At the ML-HSE06 level, Ge4O3S (Pm, monoclinic) shows a high-frequency relative permittivity of 6.98.
At the ML-r2SCAN level, the PdSn3–CdS (0001) interface shows an interface energy per unit area of 0.46 J/m^2.
According to ML-r2SCAN on a learned potential's paths, Ca migration by the vacancy mechanism in Ca3(BH4)3(BO3) (Cmc21) (charge: 2, path: the easiest) has a barrier height for migration of 1.38 eV.
At the ML-HSE06 + SOC level, Si0.78125Ge0.21875/Si on GaAs(001) (remark: this method failed a lab check) shows a band offset CBM(Si) − CBM(Si0.78125Ge0.21875) of -0.16 eV.
At the ML-HSE06 + SOC level, the InAs0.9375Sb0.0625–AlAs0.75P0.25 heterointerface, coherently strained to (001)-oriented GaAs (remark: this method failed a lab check) shows a band offset VBM(InAs0.9375Sb0.0625) − VBM(AlAs0.75P0.25) of 1.08 eV.
According to ML-r2SCAN+rVV10, a ScS (100)/NbGe2 (10-10) stack (remark: this method failed a lab check) has a work per unit area to separate the interface into two free surfaces of 1.68 J/m^2.
According to ML-r2SCAN with HSE06's shift, amorphous SiO2–CaO–MgO (77 mol% SiO2, 19 mol% CaO, 4 mol% MgO) (remark: a learned potential made the glass; this method failed a lab check) has a predicted Eg (Tauc) of 6.80 eV.
According to ML-r2SCAN+rVV10, P63mc BeO(10-10) on Cmc21 Ge2ON2(010) (remark: this method failed a lab check) has a work per unit area to separate the interface into two free surfaces of 1.50 J/m^2.
According to ML-r2SCAN, O11SnTa4 (P2/c, monoclinic) has an optical dielectric constant calculated with r2SCAN of 5.34.
At the ML-r2SCAN level, amorphous B0.39Y0.34Hf0.16Si0.11O0.65N0.65 (remark: a learned potential made the glass) shows a static dielectric constant ε0 of 14.4.
At the ML model of a dielectric-dependent hybrid + SOC level, the BaSnO3–La0.5Y0.5LuO3 heterointerface, coherently strained to (001)-oriented K0.5Ag0.5TaO3 (remark: this method failed a lab check) shows a band offset VBM(BaSnO3) − VBM(La0.5Y0.5LuO3) of -1.25 eV.
According to ML-r2SCAN+U+rVV10, BiCl6MnNa (P-31c, trigonal) has a predicted band gap Eg of 3.98 eV.